Task: estimate the ML-r²SCAN+rVV10 shifted to the HSE06 gap result for triclinic Rb2Ca2Lu2Mn2SnS10 in P-1, No. 2.
Answer: refractive index in the long-wavelength limit 2.3